Output of a DFT surrogate (not calculations)

[ML-HSE06 + SOC] ZnS₁₋ₓSeₓ (x = 0.6875)/Zn₀.₉₃₇₅Mg₀.₀₆₂₅S₀.₃₁₂₅Se₀.₆₈₇₅ interface grown on GaAs(110) (remark: this method failed a lab check): ΔE_c (Zn₀.₉₃₇₅Mg₀.₀₆₂₅S₀.₃₁₂₅Se₀.₆₈₇₅ relative to ZnS₀.₃₁₂₅Se₀.₆₈₇₅) = 0.03 eV
[ML-HSE06 + SOC] AlₓGa₁₋ₓN (x = 0.1875)/InP interface grown on GaN(0001) (remark: this method failed a lab check): ΔE_c (InP relative to Al₀.₁₈₇₅Ga₀.₈₁₂₅N) = -0.59 eV
[ML-HSE06 + SOC] In₀.₃₇₅Al₀.₆₂₅As₀.₃₇₅P₀.₆₂₅/GaAs₁₋ₓPₓ (x = 0.0625) interface grown on GaAs(001) (remark: this method failed a lab check): ΔE_c (GaAs₀.₉₃₇₅P₀.₀₆₂₅ relative to In₀.₃₇₅Al₀.₆₂₅As₀.₃₇₅P₀.₆₂₅) = -0.12 eV
[ML-HSE06 + SOC] In0.375Ga0.625As/In0.5625Al0.4375As0.5625P0.4375 on InP(110) (remark: this method failed a lab check): ΔE_c (In₀.₅₆₂₅Al₀.₄₃₇₅As₀.₅₆₂₅P₀.₄₃₇₅ relative to In₀.₃₇₅Ga₀.₆₂₅As) = 0.58 eV
[ML-HSE06 + SOC] CdSe/Cd0.6875Mg0.3125Se on InP(001) (remark: this method failed a lab check): ΔE_c (Cd₀.₆₈₇₅Mg₀.₃₁₂₅Se relative to CdSe) = 0.37 eV
[ML-HSE06 + SOC] Si₁₋ₓGeₓ (x = 0.5)/Zn₀.₈₇₅Cd₀.₁₂₅S₀.₆₂₅Te₀.₃₇₅ interface grown on GaAs(110) (remark: this method failed a lab check): ΔE_c (Zn₀.₈₇₅Cd₀.₁₂₅S₀.₆₂₅Te₀.₃₇₅ relative to Si₀.₅Ge₀.₅) = 0.16 eV
[ML-HSE06 + SOC] GaAs/Al₀.₇₅Ga₀.₂₅As₀.₀₆₂₅Sb₀.₉₃₇₅ interface grown on InAs₀.₄₃₇₅P₀.₅₆₂₅(001) (remark: this method failed a lab check): ΔE_c (Al₀.₇₅Ga₀.₂₅As₀.₀₆₂₅Sb₀.₉₃₇₅ relative to GaAs) = 0.90 eV
[ML-HSE06 + SOC] In0.25Al0.75As0.75P0.25/GaAs on GaAs(001) (remark: this method failed a lab check): ΔE_c (GaAs relative to In₀.₂₅Al₀.₇₅As₀.₇₅P₀.₂₅) = -0.14 eV
[ML-HSE06 + SOC] CdS0.25Se0.0625Te0.6875/Hg0.5Zn0.25Mg0.25Te on CdTe(001) (remark: this method failed a lab check): ΔE_c (Hg₀.₅Zn₀.₂₅Mg₀.₂₅Te relative to CdS₀.₂₅Se₀.₀₆₂₅Te₀.₆₈₇₅) = -0.01 eV
[ML-HSE06 + SOC] AlₓGa₁₋ₓSb (x = 0.625)/AlAs₁₋ₓSbₓ (x = 0.5) interface grown on Al₀.₀₆₂₅Ga₀.₉₃₇₅Sb(110) (remark: this method failed a lab check): ΔE_c (AlAs₀.₅Sb₀.₅ relative to Al₀.₆₂₅Ga₀.₃₇₅Sb) = -0.24 eV
[ML-HSE06 + SOC] InₓGa₁₋ₓAs (x = 0.125)/Al₀.₆₈₇₅Ga₀.₃₁₂₅As₀.₇₅Sb₀.₂₅ interface grown on InAs(001) (remark: this method failed a lab check): ΔE_c (Al₀.₆₈₇₅Ga₀.₃₁₂₅As₀.₇₅Sb₀.₂₅ relative to In₀.₁₂₅Ga₀.₈₇₅As) = 0.80 eV
[ML-HSE06 + SOC] In₀.₁₂₅Ga₀.₈₇₅As₀.₈₁₂₅P₀.₁₈₇₅/InₓAl₁₋ₓAs (x = 0.5) interface grown on GaAs(110) (remark: this method failed a lab check): ΔE_c (In₀.₅Al₀.₅As relative to In₀.₁₂₅Ga₀.₈₇₅As₀.₈₁₂₅P₀.₁₈₇₅) = 0.06 eV
[ML-HSE06 + SOC] InₓAl₁₋ₓN (x = 0.25)/AlN interface grown on GaN(101̄0) (remark: this method failed a lab check): ΔE_c (AlN relative to In₀.₂₅Al₀.₇₅N) = 1.17 eV
[ML-HSE06 + SOC] InAs/ZnₓCd₁₋ₓS (x = 0.5625) interface grown on GaAs(001) (remark: this method failed a lab check): ΔE_c (Zn₀.₅₆₂₅Cd₀.₄₃₇₅S relative to InAs) = 0.55 eV
[ML-HSE06 + SOC] AlAs0.1875P0.8125/Al0.875Ga0.125As0.125P0.875 on GaAs(001) (remark: this method failed a lab check): ΔE_c (Al₀.₈₇₅Ga₀.₁₂₅As₀.₁₂₅P₀.₈₇₅ relative to AlAs₀.₁₈₇₅P₀.₈₁₂₅) = 0.03 eV
[ML-HSE06 + SOC] InₓAl₁₋ₓSb (x = 0.375)/Al₀.₁₂₅Ga₀.₈₇₅As₀.₀₆₂₅Sb₀.₉₃₇₅ interface grown on GaSb(001) (remark: this method failed a lab check): ΔE_c (Al₀.₁₂₅Ga₀.₈₇₅As₀.₀₆₂₅Sb₀.₉₃₇₅ relative to In₀.₃₇₅Al₀.₆₂₅Sb) = -0.43 eV
[ML-HSE06 + SOC] ZnS₀.₂₅Se₀.₆₂₅Te₀.₁₂₅/ZnS₁₋ₓSeₓ (x = 0.625) interface grown on AlAs₀.₆₈₇₅P₀.₃₁₂₅(001) (remark: this method failed a lab check): ΔE_c (ZnS₀.₃₇₅Se₀.₆₂₅ relative to ZnS₀.₂₅Se₀.₆₂₅Te₀.₁₂₅) = 0.04 eV
[ML-HSE06 + SOC] InₓGa₁₋ₓAs (x = 0.1875)/In₀.₁₈₇₅Al₀.₃₁₂₅Ga₀.₅As interface grown on GaAs(001) (remark: this method failed a lab check): ΔE_c (In₀.₁₈₇₅Al₀.₃₁₂₅Ga₀.₅As relative to In₀.₁₈₇₅Ga₀.₈₁₂₅As) = 0.33 eV
[ML-HSE06 + SOC] In₀.₂₅Ga₀.₇₅As₀.₆₂₅Sb₀.₃₇₅/In₀.₂₅Ga₀.₇₅As₀.₄₃₇₅P₀.₅₆₂₅ interface grown on GaAs(001) (remark: this method failed a lab check): ΔE_c (In₀.₂₅Ga₀.₇₅As₀.₄₃₇₅P₀.₅₆₂₅ relative to In₀.₂₅Ga₀.₇₅As₀.₆₂₅Sb₀.₃₇₅) = 0.15 eV
[ML-HSE06 + SOC] Ge₁₋ₓSnₓ (x = 0.125)/Si₁₋ₓGeₓ (x = 0.625) interface grown on InP(001) (remark: this method failed a lab check): ΔE_c (Si₀.₃₇₅Ge₀.₆₂₅ relative to Ge₀.₈₇₅Sn₀.₁₂₅) = 0.04 eV
[ML-HSE06 + SOC] InₓGa₁₋ₓAs (x = 0.5)/GaAs interface grown on InP(001) (remark: this method failed a lab check): ΔE_c (GaAs relative to In₀.₅Ga₀.₅As) = 0.21 eV
[ML-HSE06 + SOC] InₓGa₁₋ₓP (x = 0.375)/InₓGa₁₋ₓP (x = 0.9375) interface grown on InP(110) (remark: this method failed a lab check): ΔE_c (In₀.₉₃₇₅Ga₀.₀₆₂₅P relative to In₀.₃₇₅Ga₀.₆₂₅P) = 0.01 eV
[ML-HSE06 + SOC] Si₁₋ₓGeₓ (x = 0.90625)/Si₁₋ₓGeₓ (x = 0.28125) interface grown on GaAs(001) (remark: this method failed a lab check): ΔE_c (Si₀.₇₁₈₇₅Ge₀.₂₈₁₂₅ relative to Si₀.₀₉₃₇₅Ge₀.₉₀₆₂₅) = -0.50 eV
[ML-HSE06 + SOC] AlAs₁₋ₓSbₓ (x = 0.375)/In₀.₆₈₇₅Al₀.₁₂₅Ga₀.₁₈₇₅As interface grown on InP(001) (remark: this method failed a lab check): ΔE_c (In₀.₆₈₇₅Al₀.₁₂₅Ga₀.₁₈₇₅As relative to AlAs₀.₆₂₅Sb₀.₃₇₅) = -0.77 eV
[ML-HSE06 + SOC] AlAs/ZnₓMg₁₋ₓS (x = 0.25) interface grown on GaP₀.₈₇₅Sb₀.₁₂₅(001) (remark: this method failed a lab check): ΔE_c (Zn₀.₂₅Mg₀.₇₅S relative to AlAs) = 0.23 eV
[ML-HSE06 + SOC] In0.75Ga0.25As/In0.375Al0.625As0.5625P0.4375 on AlP0.5Sb0.5(001) (remark: this method failed a lab check): ΔE_c (In₀.₃₇₅Al₀.₆₂₅As₀.₅₆₂₅P₀.₄₃₇₅ relative to In₀.₇₅Ga₀.₂₅As) = 0.84 eV
[ML-HSE06 + SOC] MgS/AlAs₁₋ₓPₓ (x = 0.875) interface grown on GaAs(001) (remark: this method failed a lab check): ΔE_c (AlAs₀.₁₂₅P₀.₈₇₅ relative to MgS) = -0.63 eV
[ML-HSE06 + SOC] InP₁₋ₓSbₓ (x = 0.0625)/In₀.₆₂₅Al₀.₃₇₅As₀.₈₇₅P₀.₁₂₅ interface grown on InAs(001) (remark: this method failed a lab check): ΔE_c (In₀.₆₂₅Al₀.₃₇₅As₀.₈₇₅P₀.₁₂₅ relative to InP₀.₉₃₇₅Sb₀.₀₆₂₅) = 0.12 eV
[ML-HSE06 + SOC] InAs0.75P0.25/In0.5Ga0.5As0.25Sb0.75 on In0.375Al0.625As(001) (remark: this method failed a lab check): ΔE_c (In₀.₅Ga₀.₅As₀.₂₅Sb₀.₇₅ relative to InAs₀.₇₅P₀.₂₅) = 0.53 eV
[ML-HSE06 + SOC] In0.5Ga0.5Sb/ZnTe on CdS0.75Te0.25(001) (remark: this method failed a lab check): ΔE_c (ZnTe relative to In₀.₅Ga₀.₅Sb) = 0.70 eV
[ML-HSE06 + SOC] InₓGa₁₋ₓAs (x = 0.1875)/AlAs interface grown on In₀.₂₈Al₀.₇₂As(001) (remark: this method failed a lab check): ΔE_c (AlAs relative to In₀.₁₈₇₅Ga₀.₈₁₂₅As) = 0.43 eV
[ML-HSE06 + SOC] InₓGa₁₋ₓAs (x = 0.625)/AlₓGa₁₋ₓSb (x = 0.875) interface grown on GaSb(001) (remark: this method failed a lab check): ΔE_c (Al₀.₈₇₅Ga₀.₁₂₅Sb relative to In₀.₆₂₅Ga₀.₃₇₅As) = 1.36 eV